Machine-learning estimates, not calculations

ML-estimated HSE06 gives a scandium substitutional on titanium neighboring an aluminum substitutional on titanium (ScTi–AlTi) in anatase titanium dioxide (remark: shallow levels aren't counted) a (0/2-) CTL above the VBM of 1.17 eV. ML-estimated HSE06 gives a vacancy of Al next to interstitial K in α-Al2O3 (R-3c) (remark: shallow levels aren't counted) a (-/2-) CTL above the VBM of 1.71 eV. surrogate HSE06 gives a vacant tellurium site neighboring an iron substitutional on zinc (VTe–FeZn) in cubic zinc telluride (ZnTe) (F-43m) (remark: shallow levels aren't counted) a (2+/0) CTL above the VBM of 0.98 eV. ML-predicted HSE06 gives a vacant oxygen site neighboring a carbon substitutional on oxygen (VO–CO) in zincite (zinc oxide) (remark: shallow levels aren't counted) a (4+/2+) CTL above the VBM of 0.05 eV. ML-estimated HSE06 gives I on S's site next to S on Mo's site in 2H-MoS2 (P63/mmc) (remark: shallow levels aren't counted) an acceptor ionization energy (0/-) of 0.85 eV. ML-predicted HSE06 predicts that a lithium substitutional on aluminum neighboring a lanthanum substitutional on aluminum (LiAl–LaAl) in wurtzite aluminum nitride (remark: shallow levels aren't counted) has a (-/2-) CTL above the VBM of 2.09 eV. ML-estimated HSE06 predicts that a vacant strontium site neighboring a silicon substitutional on oxygen (VSr–SiO) in tetragonal strontium titanate (I4/mcm) (remark: shallow levels aren't counted) has a (3-/4-) CTL above the VBM of 3.08 eV. ML-predicted HSE06 gives a tungsten substitutional on hafnium neighboring a copper substitutional on zirconium (WHf–CuZr) in monoclinic ordered Hf0.5Zr0.5O2 (Pc) (ordered mixed crystal) (remark: shallow levels aren't counted) a (-/2-) CTL above the VBM of 3.51 eV. estimated HSE06 gives Na on Ga's site next to O on As's site in zinc-blende GaAs (F-43m) (remark: shallow levels aren't counted) an acceptor ionization energy (0/-) of 0.08 eV. estimated HSE06 gives a cobalt interstitial defect neighboring a fluorine substitutional on carbon (Co_i–F_C) in 4H-silicon carbide (P63mc) (remark: shallow levels aren't counted) a (3+/2+) CTL above the VBM of 0.18 eV. ML-estimated HSE06 gives a sodium substitutional on hafnium neighboring a lutetium substitutional on hafnium (NaHf–LuHf) in baddeleyite-type hafnium oxide (remark: shallow levels aren't counted) a (-/2-) CTL above the VBM of 1.21 eV. ML-predicted HSE06 gives the oxygen self-interstitial neighboring a nitrogen interstitial defect (O_i–N_i) in m-zirconia (remark: shallow levels aren't counted) a (-/3-) CTL above the VBM of 3.14 eV.